Rough figures, taken from calculations and perturbed at random

formula & system & functional & remark & (−/3−) transition level below the conduction band [eV] \\
\hline
m-HfO$_2$ & F–Mg defect pair (F$_{i}$–Mg$_{Hf}$) & approximate hybrid DFT (HSE06) & Mg_Hf–F_i(-1) can rearrange into a lower defect; Mg_Hf–F_i can rearrange into a lower defect & 3.23 \\